Estimates for ideal, clean interfaces

ML-r2SCAN+rVV10 run on monoclinic niobium triselenide (10-1)/cubic lithium sulfide (111) interface (remark: this method failed a lab check: work of separation) finished: work of separation = 0.28 J/m²